Machine-learning estimates, not calculations

| Formula | Method | Remark | Result |
|---|---|---|---|
| hexagonal Tc (0001)/orthorhombic HfGe2 (010) junction | estimated r²SCAN+rVV10 | - | work per unit area to separate the interface into two free surfaces 3.75 J/m2 |
| monoclinic HgCdO2 (100)/tetragonal Sr3SiO5 (101) junction | estimated r²SCAN+rVV10 | - | work per unit area to separate the interface into two free surfaces 1.33 J/m2 |
| P42/nmc Nb4O5(101) on Cmcm AgCuS(100) | estimated r²SCAN+rVV10 | this method failed a lab check: work of separation | work per unit area to separate the interface into two free surfaces 1.82 J/m2 |
| cubic FeNi3 (100)/cubic TiW (100) [bcc (100)] junction | estimated r²SCAN+rVV10 | - | work per unit area to separate the interface into two free surfaces 4.79 J/m2 |
| P-421c Pd4Se(001) on R-3c NaNO3(10-11) | estimated r²SCAN+rVV10 | this method failed a lab check: work of separation | work per unit area to separate the interface into two free surfaces 0.66 J/m2 |
| cubic LuRh2 (100)/hexagonal LaCu2 (10-11) junction | estimated r²SCAN+rVV10 | - | work per unit area to separate the interface into two free surfaces 3.18 J/m2 |
| cubic TiRu (111)/hexagonal WC (11-20) junction | estimated r²SCAN+rVV10 | - | work per unit area to separate the interface into two free surfaces 4.57 J/m2 |
| cubic YH2 (111)/cubic C (111) junction | estimated r²SCAN+rVV10 | this method failed a lab check: work of separation | work per unit area to separate the interface into two free surfaces 4.25 J/m2 |
| P6/mmm NbAu2(10-11) on P4132 Mo3Al2C(110) | estimated r²SCAN+rVV10 | - | work per unit area to separate the interface into two free surfaces 3.59 J/m2 |
| cubic Pt (111)/tetragonal Pt3Ge (211) junction | estimated r²SCAN+rVV10 | - | work per unit area to separate the interface into two free surfaces 3.31 J/m2 |
| orthorhombic CaZrO3 (100)/orthorhombic Sb2Se3 (100) junction | estimated r²SCAN+rVV10 | - | work per unit area to separate the interface into two free surfaces 0.59 J/m2 |
| trigonal Co2AlSi2 (01-11)/orthorhombic AgCuS (010) junction | estimated r²SCAN+rVV10 | this method failed a lab check: work of separation | work per unit area to separate the interface into two free surfaces 1.79 J/m2 |
| P3121 GeO2(10-11) on Fm-3m Na2Te(110) | estimated r²SCAN+rVV10 | - | work per unit area to separate the interface into two free surfaces 1.23 J/m2 |
| hexagonal Be (10-11)/tetragonal BaZrN2 (001) junction | estimated r²SCAN+rVV10 | this method failed a lab check: work of separation | work per unit area to separate the interface into two free surfaces 1.01 J/m2 |
| cubic PdGa (110)/orthorhombic Al2TiO5 (010) junction | estimated r²SCAN+rVV10 | this method failed a lab check: work of separation | work per unit area to separate the interface into two free surfaces 0.87 J/m2 |
| orthorhombic RuB2 (100)/orthorhombic Ag3Sn (001) junction | estimated r²SCAN+rVV10 | - | work per unit area to separate the interface into two free surfaces 2.37 J/m2 |
| P6/mmm YCu5(10-10) on Pnma ZrPtGe(100) | estimated r²SCAN+rVV10 | - | work per unit area to separate the interface into two free surfaces 3.25 J/m2 |
| Fm-3m Co2FeAl(100) on P63mc CdS(10-10) | estimated r²SCAN+rVV10 | this method failed a lab check: work of separation | work per unit area to separate the interface into two free surfaces 1.75 J/m2 |
| cubic HgPo (100)/hexagonal Hf (10-10) junction | estimated r²SCAN+rVV10 | - | work per unit area to separate the interface into two free surfaces 2.9 J/m2 |
| hexagonal Na3P (0001)/tetragonal CuPN2 (100) junction | estimated r²SCAN+rVV10 | - | work per unit area to separate the interface into two free surfaces 2.28 J/m2 |
| Cmcm LaRh(010) on Pm-3m BaSnO3(110) | estimated r²SCAN+rVV10 | this method failed a lab check: work of separation | work per unit area to separate the interface into two free surfaces 1.85 J/m2 |
| orthorhombic V2C (110)/hexagonal Ti (0001) junction | estimated r²SCAN+rVV10 | - | work per unit area to separate the interface into two free surfaces 5.07 J/m2 |
| rhombohedral PtCoO2 (0001)/cubic Ir3Ge7 (110) junction | estimated r²SCAN+rVV10 | - | work per unit area to separate the interface into two free surfaces 4.69 J/m2 |
| orthorhombic HfGe2 (010)/cubic HfN (100) junction | estimated r²SCAN+rVV10 | - | work per unit area to separate the interface into two free surfaces 2.54 J/m2 |
| monoclinic As2Te3 (201)/cubic CsCl (110) junction | estimated r²SCAN+rVV10 | - | work per unit area to separate the interface into two free surfaces 0.19 J/m2 |
| orthorhombic Ru4Si3 (001)/rhombohedral BiI3 (01-12) junction | estimated r²SCAN+rVV10 | this method failed a lab check: work of separation | work per unit area to separate the interface into two free surfaces 1.19 J/m2 |
| tetragonal Ti5Te4 (110)/hexagonal CdSe (11-20) junction | estimated r²SCAN+rVV10 | this method failed a lab check: work of separation | work per unit area to separate the interface into two free surfaces 0.35 J/m2 |
| cubic Pd (100)/cubic DyH2 (111) junction | estimated r²SCAN+rVV10 | - | work per unit area to separate the interface into two free surfaces 3.25 J/m2 |
| CoAl(110) on N-ended Ti3AlN(001) (antiperovskite structure) | estimated r²SCAN+rVV10 | this method has passed no lab check, and failed one on pairs that react | reversible work per unit area to separate the interface into two free surfaces 3.16 J/m2 |
| cubic PdCu3 (110)/cubic ScAuSn (110) junction | estimated r²SCAN+rVV10 | this method failed a lab check: work of separation | work per unit area to separate the interface into two free surfaces 3.06 J/m2 |
| cubic Co2FeAl (111)/rhombohedral PtTe (0001) junction | estimated r²SCAN+rVV10 | - | work per unit area to separate the interface into two free surfaces 2.47 J/m2 |
| cubic Ca (100)/cubic LaSe (100) junction | estimated r²SCAN+rVV10 | - | work per unit area to separate the interface into two free surfaces 0.73 J/m2 |